Rough figures, taken from calculations and perturbed at random

Q: What does approximate HSE06 give for a substitutional C impurity at the Al site complexed with a substitutional Cl impurity at the O site in alpha-aluminium oxide (R-3c, rhombohedral) (remark: C_Al–Cl_O can rearrange into a lower defect)?
A: The binding energy (positive if they attract) (C_Al(0) + Cl_O(+1) → C_Al–Cl_O(+1)) is 1.93 eV.